Properties predicted by machine learning for materials that may not exist (not simulated directly).

[ML-r²SCAN] (Ca,Mo)O_x-inserted amorphous SiO2/HfO2 (inserted cations: 50% Ca, 50% Mo) (remark: a learned potential made the glass; this method failed a lab check; the HfO2 is largely crystalline): threshold shift = -0.518 V
[ML-r2SCAN with HSE06's shift] amorphous SiO2-Al2O3-SrO (molar ratio 79.8:12.4:7.9) (remark: a learned potential made the glass; this method failed a lab check): estimated Tauc gap = 6.82 eV
[ML-r²SCAN] NaAlZr2O6 [C2/c, No. 15]: mean lattice thermal conductivity with one isotope of each element at 300 K by the Boltzmann equation in r2SCAN = 3.12 W/(m K)
[ML-r2SCAN with hybrid band edges] amorphous Sn0.7La0.3O1.85 on GaN (remark: a learned potential made the glass; this method failed a lab check): electron barrier = -0.48 eV
[ML-r2SCAN+rVV10 with HSE06 band edges] K2RbSnH7S7 [R-3], N on S's site (remark: further charges may be stable): transition level above valence band (0/-1) = 1.87 eV
[ML-r²SCAN] V9Se14 [P6/m, No. 175]: shear modulus = 39.0 GPa
[ML-r2SCANh] CaZr2SnO6 [Amm2, No. 38] (remark: without LO-TO splitting): top optical phonon = 753 cm⁻¹
[ML-r2SCAN+rVV10] P42/mnm ZnF2(110) on Pnma HfSi(110), fit 4 (remark: this method failed a lab check): work of separation = 1.53 J/m²
[ML-r²SCAN] Gd4MnGa [P2_1/c, No. 14]: plasma frequency = 1.63 eV
[ML-r2SCAN+rVV10, averaged at 300 K] Li2AlAuC2 [F222, No. 22]: mean hole mass = 0.53 mₑ
[ML-r2SCAN with hybrid band edges] 4H-SiC/a-Nb0.6Ti0.4O2.3 interface (remark: a learned potential made the glass; this method failed a lab check): electron barrier = -0.24 eV
[ML-r²SCAN] ω-hafnium, dilute limit of Ga doping: heat of solution from its element = -0.55 eV
[ML-r²SCAN] CdTe3 [Cc, No. 9], (111) surface plane: ionization potential = 5.06 eV
[ML-r²SCAN] PtO(SeO4) [P2_12_12_1, No. 19], (010) surface plane, from the bulk band edges: ionization potential = 8.76 eV
[ML-r²SCAN] SrIn4Sb2O12 [I4/m, No. 87], (120) surface plane, from the bulk band edges: ionization potential = 6.87 eV
[ML-r²SCAN] HfAl3Si [Pmma], (001) surface: work function = 4.22 eV
[ML-r²SCAN] K7InGe7Au22S29 [Pmma], (001) surface: surface energy = 0.23 J/m²
[ML-r²SCAN] a-HfO2/crystalline RuCr interface, interfacial oxygen 4.5 nm⁻² (remark: a learned potential made the glass): unrelaxed work of separation = 2.43 J/m²
[ML-r²SCAN] amorphous As33Ge11Se56 (remark: a learned potential made the glass): static dielectric constant = 10.1
[ML-HSE06] Mg3GeTe [R3m, No. 160], antisite Mg on the Te sublattice (remark: further charges may be stable): transition level above valence band (+1/0) = 0.82 eV
[ML-r²SCAN] bismuth metasilicate (Bi2SiO5) [Pnma, No. 62]: hole mass = 1.63 m_e
[ML-r²SCAN] Mg2Nb3C5 [Cmmm, No. 65]: estimated band gap = 0.00 eV
[ML-r2SCAN+rVV10 with HSE06 band edges] ML PdS2 in contact with Cu (110) (remark: this method failed a lab check): electron barrier = 0.57 eV
[ML-r2SCAN+U] CrRh3O6 [P21/c]: bulk modulus = 249 GPa
[ML-r2SCAN+rVV10] NaSbS2 [P1], at 300 K: isotopically pure lattice thermal conductivity = 0.87 W/(m K)
[ML-r2SCAN+rVV10] CaZrTl2Cd2Te6 [I-42m, No. 121]: bulk modulus = 26.2 GPa
[ML-r²SCAN] Ta10Nb2V2Si3Ge [P-3m1]: plasma frequency = 2.58 eV
[ML-HSE06] AgBe2InS4 [I-42m, No. 121], substitutional Sr on the Ag site (remark: further charges may be stable): transition level above valence band (+1/0) = 2.77 eV
[ML-r²SCAN] ZnBeS2 [P3m1, No. 156], T = 300 K: isotopically pure lattice thermal conductivity = 28.2 W/(m K)
[ML-HSE06] amorphous Ga42Sb27Te16Si15 (remark: a learned potential made the glass): estimated gap without tail states = 1.55 eV
[ML-r²SCAN] Na2AuCd2V3O12 [I4_1/acd, No. 142], temperature: 300: mean lattice thermal conductivity with one isotope of each element at 300 K by the Boltzmann equation in r2SCAN = 1.54 W/(m K)
[ML-r²SCAN] Sc2Zn5In [Amm2, No. 38]: plasma frequency = 4.28 eV